Output of a DFT surrogate for possibly hypothetical materials (not calculations).

With ML-r2SCAN, we obtain for KNaGa2O9As2 (space group P-1) a mh of 8.7 mₑ. Calculations on SrCaCuP2O8 (space group Cm) with ML-r2SCAN+U yield a mh of 8.7 mₑ. With ML-r2SCAN+rVV10, we obtain for In6Rh2Cs13As10 (space group P-1) a mh of 6.9 mₑ. Calculations on AlNaK2GeS5 (space group P1) with ML-r2SCAN yield a mh of 3.4 mₑ. Calculations on C23H19N3S2 (space group C2) with ML-r2SCAN+rVV10 yield a mh of 9.6 mₑ. Calculations on ZnH16C20N4O8 (space group P21) with ML-r2SCAN+rVV10 yield a mh of 10.2 mₑ. Calculations on AcLa3Sc4O12 (space group Pnma) with ML-r2SCAN+U yield a mh of 2.80 mₑ. With ML-r2SCAN+U, we obtain for K2CuF5·H2O (space group P21/m) a mh of 21.6 mₑ. Calculations on B3H12C9S2N8 (space group P21/c) with ML-r2SCAN+rVV10 yield a mh of 8.0 mₑ. Calculations on SeBr5 (space group P-1) with ML-r2SCAN+rVV10 yield a mh of 2.28 mₑ. With ML-r2SCAN+rVV10, we obtain for Ti2Hf6As2Se16S3 (space group R-3m) a mh of 0.80 mₑ. With ML-r2SCAN, we obtain for TlCrGeSeS3 (space group R-3) a mh of 1.28 mₑ. Calculations on B14H14IN (space group P-1) with ML-r2SCAN+rVV10 yield a mh of 9.0 mₑ. With ML-r2SCAN, we obtain for HfNaH3BAs2O10 (space group Pm) a mh of 6.6 mₑ. Calculations on YCN2F (space group P21/m) with ML-r2SCAN yield a mh of 1.17 mₑ. Calculations on Cs2AsOF5 (space group I4mm) with ML-r2SCAN yield a mh of 7.2 mₑ. Calculations on ZnSiO3 (space group P63/mmc) with ML-r2SCAN yield a mh of 1.72 mₑ. With ML-r2SCAN, we obtain for Ag2MgC2O6 (space group C2/m) a mh of 2.42 mₑ. With ML-r2SCAN, we obtain for La2Pb4O11 (space group P21/c) a mh of 4.5 mₑ. Calculations on Ge5H6N2O5 (space group P-1) with ML-r2SCAN+rVV10 yield a mh of 3.4 mₑ. With ML-r2SCAN+U+rVV10, we obtain for NH4ZnPO4·H2O (space group Pmn21) a mh of 6.1 mₑ. Calculations on C16H14In2CuN6 (space group C2/c) with ML-r2SCAN+rVV10 yield a mh of 13.1 mₑ. With ML-r2SCAN, we obtain for AlAcF6 (space group R-3m) a mh of 2.77 mₑ. Calculations on Nd2MnK2S6 (space group C2/m) with ML-r2SCAN yield a mh of 1.54 mₑ. With ML-r2SCAN, we obtain for LiScGe2S6 (space group C2/c) a mh of 1.27 mₑ. Calculations on H2WBr6 (space group C2/c) with ML-r2SCAN+rVV10 yield a mh of 3.7 mₑ. With ML-r2SCAN+U, we obtain for Co3Cr4(AsO4)6 (space group P-1) a mh of 14.5 mₑ. Calculations on Sn3O4F4 (space group P2/c) with ML-r2SCAN+rVV10 yield a mh of 6.1 mₑ. With ML-r2SCAN, we obtain for TmSr2SbO6 (space group P21/c) a mh of 4.2 mₑ. Calculations on IrSc2Li3O6 (space group C2/m) with ML-r2SCAN yield a mh of 4.3 mₑ. With ML-r2SCAN+rVV10, we obtain for K4O5S (space group Cmc21) a mh of 11.2 mₑ. With ML-r2SCAN, we obtain for AlGe (space group P21/c) a mh of 0.279 mₑ.